Within ML-r²SCAN with HSE06 band edges, interstitial Li in GaAl3O6 (R-3) (in the growth that favours it most) (remark: further charges may be stable) is found to have a formation energy (EF = Eg/2) of 1.76 eV.
Within ML-r²SCAN+rVV10 with HSE06 band edges, the Ga_Sr defect in SrGa2Te4 (Cccm) (under the most favorable growth conditions for the defect) (remark: further charges may be stable) is found to have a formation energy (EF = Eg/2) of 1.55 eV.
The P_S defect in La3CoSiS7 (P6_3) (under the most favorable growth conditions for the defect) was studied in ML-r²SCAN+rVV10 with HSE06 band edges (remark: further charges may be stable), where its formation energy (EF = Eg/2) equals 1.02 eV.
The S_i defect in MgBe12C5N2 (I-4m2) was studied in an ML model of the study of a defect (r²SCAN+rVV10, against HSE06's band edges) (remark: further charges may be stable), where its defect formation energy at mid-gap under the most favorable growth conditions equals 7.37 eV.
Interstitial H in CdTe (F-43m) was studied in an ML model of the study of a defect (r²SCAN, against HSE06's band edges) (remark: further charges may be stable), where its defect formation energy at mid-gap under the most favorable growth conditions equals 1.86 eV.
Within ML-r²SCAN+rVV10 with HSE06 band edges, the Br_S defect in InGaS3 (Cmc2_1) (under the most favorable growth conditions for the defect) (remark: further charges may be stable) is found to have a formation energy (EF = Eg/2) of 0.18 eV.
In on Sn's site in BaAu2SnS4 (C2221) (in the growth that favours it most) was studied in ML-r²SCAN+rVV10 with HSE06 band edges (remark: further charges may be stable), where its formation energy (EF = Eg/2) equals 0.03 eV.
N on Te's site in MgCdZn2Te4 (I-42m) (in the growth that favours it most) was studied in ML-r²SCAN+rVV10 with HSE06 band edges (remark: further charges may be stable), where its formation energy (EF = Eg/2) equals 1.91 eV.
Within ML-r²SCAN+rVV10 with HSE06 band edges, the Er_Cd defect in CsHoCdTe3 (Cmcm) (under the most favorable growth conditions for the defect) (remark: further charges may be stable) is found to have a formation energy (EF = Eg/2) of 1.19 eV.
Within ML-r²SCAN with HSE06 band edges, the Cu_C defect in CaB24C11 (P4_2/nnm) (under the most favorable growth conditions for the defect) (remark: further charges may be stable) is found to have a formation energy (EF = Eg/2) of 3.99 eV.
Within ML-r²SCAN with HSE06 band edges, the V_O defect in Li5La4Si4O16Cl (I-4) (under the most favorable growth conditions for the defect) (remark: further charges may be stable) is found to have a formation energy (EF = Eg/2) of 0.35 eV.
Within ML-r²SCAN+rVV10 with HSE06 band edges, the As_In defect in luzonite-type In0.25Ga0.75As (under the most favorable growth conditions for the defect) (remark: further charges may be stable) is found to have a formation energy (EF = Eg/2) of 1.22 eV.
Within ML-r²SCAN with HSE06 band edges, the Ag_Mg defect in Ag2MgSiS4 (I-4) (under the most favorable growth conditions for the defect) (remark: further charges may be stable) is found to have a formation energy (EF = Eg/2) of -0.19 eV.
Within ML-r²SCAN with HSE06 band edges, the Br_O defect in BaMg(CO3)F2 (P6_3/m) (under the most favorable growth conditions for the defect) (remark: further charges may be stable) is found to have a formation energy (EF = Eg/2) of 3.79 eV.
The Al_i defect in Zn2CdTe2Se (Cmc2_1) was studied in an ML model of the study of a defect (r²SCAN+rVV10, against HSE06's band edges) (remark: further charges may be stable), where its defect formation energy at mid-gap under the most favorable growth conditions equals 2.51 eV.
The H_i defect in Be2B2O5 (Cc) was studied in an ML model of the study of a defect (r²SCAN, against HSE06's band edges) (remark: further charges may be stable), where its defect formation energy at mid-gap under the most favorable growth conditions equals 2.57 eV.
The Nb_W defect in Ra2MgWO6 (P2_1) was studied in an ML model of the study of a defect (r²SCAN, against HSE06's band edges) (remark: further charges may be stable), where its defect formation energy at mid-gap under the most favorable growth conditions equals 0.16 eV.
The Cl_O defect in Ta2Nb4SnGe2O18 (P-1) (under the most favorable growth conditions for the defect) was studied in ML-r²SCAN with HSE06 band edges (remark: further charges may be stable), where its formation energy (EF = Eg/2) equals 1.38 eV.
Within ML-r²SCAN+rVV10 with HSE06 band edges, the Zr_Sc defect in scandium thiophosphate (P-42c) (under the most favorable growth conditions for the defect) (remark: further charges may be stable) is found to have a formation energy (EF = Eg/2) of 0.64 eV.
Within ML-r²SCAN with HSE06 band edges, the V_La defect in CaLa4O7 (C2/c) (under the most favorable growth conditions for the defect) (remark: further charges may be stable) is found to have a formation energy (EF = Eg/2) of 1.16 eV.
Zr on Ge's site in GeN2 (Pa-3) was studied in an ML model of the study of a defect (r²SCAN, against HSE06's band edges) (remark: further charges may be stable), where its defect formation energy at mid-gap under the most favorable growth conditions equals 2.10 eV.
The v_Se defect in V2ZnGeTe3Se (Cm) (under the most favorable growth conditions for the defect) was studied in ML-r²SCAN+rVV10 with HSE06 band edges (remark: further charges may be stable), where its formation energy (EF = Eg/2) equals 2.37 eV.
Within ML-r²SCAN with HSE06 band edges, the V_C defect in KHo(CO3)2 (C2/c) (under the most favorable growth conditions for the defect) (remark: further charges may be stable) is found to have a formation energy (EF = Eg/2) of 3.16 eV.
Within ML-r²SCAN with HSE06 band edges, Br on Se's site in TiP2Se6 (P42/m) (in the growth that favours it most) (remark: further charges may be stable) is found to have a formation energy (EF = Eg/2) of 0.98 eV.